ML-DFT-r2SCAN gives the Ca-La-Rh-Al compound CaLaRh4Al4 (P4/mmm) a lowest plasmon of 13.7 eV. ML-DFT-r2SCAN gives Ca3Ta3Al4Ag2Ir6 (P-31m) a permittivity at 633 nm (ε2) of 17.2. ML-DFT-r2SCAN gives the Pd-Hf-Rh compound PdHf2Rh3 (P4/mmm) an interband ε2 (3 eV) of 17.3. ML-r2SCAN+rVV10 gives La4 S1 Se2 Si1 (Pm-3m) a universal anisotropy index of 1.48. ML-DFT-r2SCAN gives the Cu-Ni-Sn compound Cu2Ni2Sn3 (C2/m) an interband ε2 (1.5 eV) of 25.3. ML-r2SCAN+rVV10 gives Ge1 Mg1 Te2 (Pnma) a formation energy with spin-orbit coupling of -0.43 eV/atom. ML-DFT-r2SCAN gives Co13Si3 (cobalt silicide) (Pm-3m) a reflectance (450 nm) of 54.6 %. ML-DFT-r2SCAN gives Cu2CrSnS4 (copper chromium tin sulfide) (I-42m) a mean field temperature of 152 K.